Machine-learning estimates, not calculations

estimated HSE06 run on monoclinic HfO2, Te on O's site next to a vacancy of Hf (remark: shallow levels aren't counted) finished: CBM-referenced depth of ε(+2/0) = 3.23 eV
ML-estimated HSE06 run on α-Al2O3, interstitial Fe next to interstitial Ni (remark: shallow levels aren't counted) finished: distance of the +6/+5 level below the conduction band = 7.9 eV